Approximate values from a learned model (not first-principles results).

| Crystal | Symmetry | System | Functional | Remark | Result |
|---|---|---|---|---|---|
| a-Si₀.₅₆B₀.₃₄Al₀.₁O₀.₇₄₆N₀.₆₈₉ | - | - | ML-r2SCAN+rVV10 | a learned potential made the glass | formation energy -1.88 eV atom⁻¹ |
| InAlP₂ | R3m, rhombohedral | Al self-interstitial | ML-r2SCAN with HSE06 band edges | further charges may be stable | (+/0) defect level above the top of the valence band 2.06 eV |
| GaP₀.₁₈₇₅Sb₀.₈₁₂₅/GaAs₀.₂₅Sb₀.₇₅ heterojunction, (001) orientation, at the in-plane lattice constant of In₀.₁₂₅Al₀.₈₇₅Sb | - | - | ML-HSE06 + SOC | this method failed a lab check | ΔE_v (GaP₀.₁₈₇₅Sb₀.₈₁₂₅ relative to GaAs₀.₂₅Sb₀.₇₅) 0.00 eV |
| Ti₂₀Ga₃Fe₁₆Ni | P4/mmm, tetragonal | - | ML-DFT (r2SCAN) | - | E_form -0.26 eV atom⁻¹ |
| Sc₄CoRh₃ | P4/mmm, tetragonal | paired Co-on-Rh and Rh-on-Co antisites, charge: 0 | ML-DFT (r2SCAN) | - | formation energy of a pair of neighbouring anti-site defects -0.08 eV |
| SrPdCu₄ | P-6m2, hexagonal | - | ML-DFT (r2SCAN) | - | plasma frequency ω_p 5.14 eV |
| Ir(Na) alloy at 800 K | - | - | ML-DFT (r2SCAN) | - | Gibbs energy of GB segregation -0.90 eV |
| Sr₃In₂P₄ | Pnnm, orthorhombic | Ge substituting for P | ML-hybrid DFT (HSE06) | further charges may be stable | (0/-) defect level above the top of the valence band 0.47 eV |
| Ag₂HgSiSeO₃ | Cm, monoclinic | (001) surface | ML-r2SCAN+rVV10 | - | γ_surf 0.51 J/m^2 |
| Rb₄Sr₂SnPtO₈ | I-4, tetragonal | - | ML-DFT (r2SCAN) | - | E_form -1.81 eV atom⁻¹ |
| Cd₂ZnTe₂O | Cmc2₁, orthorhombic | Cu interstitial defect, at the allowed chemical potentials that minimize its formation energy | ML-r2SCAN+rVV10 with HSE06 band edges | further charges may be stable | formation energy (E_F = E_g/2) 0.63 eV |
| Sr₃Y₂Ta₃Fe₆Si₉ | P-4m2, tetragonal | (201) surface | ML-DFT (r2SCAN) | - | electron work function 3.65 eV |